{"compound": "rhombohedral YOF", "space_group": "R-3m", "method": "ML-r2SCAN", "electron band mass [m₀]": 1.6}
{"compound": "monoclinic TaHfCuTe5", "space_group": "C2/m", "method": "ML-PBEsol", "shear elastic modulus [GPa]": 19}
{"compound": "triclinic Cu5O10As2 (111) surface", "space_group": "P-1", "method": "ML-r²SCAN+U", "E_vac − E_VBM [eV]": 7.0}
{"compound": "hexagonal Sn2Sc6As (10-10) surface", "space_group": "P-62m", "method": "ML-PBEsol", "WF [eV]": 3.5}
{"compound": "monolayer WSSe (Se side down) supported on VTe2", "method": "ML-r²SCAN+rVV10", "unrelaxed work of separation W_sep [J m-2]": 0.3}
{"compound": "monoclinic CoCaBaF7", "space_group": "P2/c", "method": "ML-HSE06", "predicted band gap [eV]": 4.2}
{"compound": "cubic Y3BCl3", "space_group": "I4_132", "method": "ML-r²SCAN+rVV10", "bulk modulus [GPa]": 51}
{"compound": "R32 Ni3Se2(01-12) on top of Fd-3m ZnGa2O4(110), lattice match 2", "method": "ML-r²SCAN+rVV10", "remark": "this method failed a lab check", "work of separation [J m-2]": 0.9}
{"compound": "monoclinic CaP2O6", "space_group": "Cc", "system": "Cl_O, growth conditions giving the lowest defect formation energy", "method": "ML-r²SCAN with HSE06 band edges", "remark": "further charges may be stable", "formation energy (EF = Eg/2) [eV]": 1.7}
{"compound": "orthorhombic Mg4Te3S", "space_group": "Pmm2", "method": "ML-r²SCAN+rVV10", "bulk modulus [GPa]": 42}
{"compound": "VPd3/InP(100) interface", "method": "ML-r2SCAN", "γ_int [J m-2]": -0.1}
{"compound": "trigonal TaIn2Se", "space_group": "P-3m1", "method": "ML-HSE06", "predicted band gap [eV]": 0.0}
{"compound": "tetragonal Ga3ZnU (100) surface", "space_group": "I-4m2", "method": "ML-r2SCAN", "WF [eV]": 4.1}
{"compound": "Au5C3N", "space_group": "P63mc", "system": "Au migration by the vacancy mechanism, charge: 3, path: the easiest", "method": "ML-r²SCAN on a learned potential's paths", "activation barrier for hopping [eV]": 0.6}
{"compound": "ScB3N4", "space_group": "Pmn21", "method": "ML-r2SCAN", "static dielectric constant κ": 13}
{"compound": "Nb4N5/Si(110) interface, with interfacial La", "method": "ML-r2SCAN", "γ_int [J m-2]": 0.7}